Surrogate-model predictions

| Formula | Functional | Remark | Work of separation W_sep [J m-2] |
|---|---|---|---|
| ZrN(100) (Fm-3m) on TiSi2(111) (Fddd) | ML-estimated r²SCAN+rVV10 | - | 1.75 |
| MgPd(111) (Pm-3m) on CaGeN2(001) (I-42d) | ML-estimated r²SCAN+rVV10 | this method failed a lab check: work of separation | 2.06 |
| MoC(11-20) (P-6m2) on YSi2(10-11) (P6/mmm) | ML-estimated r²SCAN+rVV10 | - | 2.81 |
| SrF2(110) covered by Ce(111) | ML-estimated r²SCAN+rVV10 | this method failed a lab check: a work of adhesion's change between two substrates | 0.8 |
| Pd3Te2(110) (Cmcm) on TiAlN2(110) (P4/mmm) [rock salt (100)] | ML-estimated r²SCAN+rVV10 | - | 1.28 |
| Zr(10-10) (P6_3/mmc) on BaHI(001) (P4/nmm) | ML-estimated r²SCAN+rVV10 | this method failed a lab check: work of separation | 0.73 |
| Os(0001) (P6_3/mmc) on HfRu(110) (Pm-3m) | ML-estimated r²SCAN+rVV10 | - | 4.97 |
| Pt3Ge2(001) (Pnma) on TiB(101) (Pnma) | ML-estimated r²SCAN+rVV10 | - | 4.18 |